Estimated by a model fitted to DFT

We ran estimated HSE on the complex formed by a La-for-Al substitution and Fe in an interstitial position in sapphire (aluminum oxide) and found that its E$_{bind}$ (positive = bound) for neutral defects is 0.32 eV.
When the complex formed by a Cl-for-S substitution and Be in an interstitial position in tungstenite (tungsten disulfide) (No. 194) is calculated with ML-predicted HSE, the E$_{bind}$ (positive = bound) for ($\mathrm{Cl_{S}}$–$\mathrm{Be_{i}}$) (q = 0) formed from $\mathrm{Cl_{S}}$ (q = 0) + $\mathrm{Be_{i}}$ (q = 0) is 0.4 eV.